Output of a DFT surrogate for materials that may not exist.

At the ML-r2SCAN level, the (001) surface of Mg2Zn3SeTe4 (space group I-4m2) shows a surface energy of 0.43 J/m2.

According to ML-r2SCAN, CsTlCd2InS3 (space group Pmmn, No. 59) has a bulk modulus of 23.2 GPa.

According to ML-PBE0, RbZrF5 (space group P2_1/c, No. 14) has an electronic permittivity of 2.15.

According to ML-r2SCAN+rVV10, Cu3AuGa4O8 (space group P1, No. 1) has a bulk modulus of 132 GPa.

At the ML-r2SCAN+rVV10 level, Pm-3n Mo3Si(100)/P2_1/c La2SiO5(010) (remark: this method failed a lab check) shows a work of separation of 1.47 J/m².

At the ML-r2SCAN level, Co and In on each other's sites in Y2Co3In5 (space group Ibam) (charge: 0) shows an energy to exchange two nearby atoms of 0.81 eV.

At the ML model of a learned potential level, glassy 92.5SiO2–7.5Y2O3 (mol%) shows a density of 2.55 g/cm³.

At the ML-r2SCAN level, a (110)-oriented CaMg2Au8 surface (space group C2/m, No. 12) shows an adsorption energy of H by r2SCAN of 0.01 eV.

At the ML-r2SCAN level, Mg3Pd13 (space group P21/c) shows a bulk modulus of 153 GPa.

According to ML-r2SCAN, HfTi5SnSb2P (space group R3m, No. 160) has a formation energy of -0.75 eV/atom.

At the ML-r2SCAN level, a (100)-oriented Pd5Sr2P surface (space group Pbam, No. 55) shows a work function of 2.96 eV.

According to ML-r2SCAN+rVV10, glassy Ba16Ge7Ta62S15 (remark: a learned potential made the glass) has a formation energy of -0.32 eV/atom.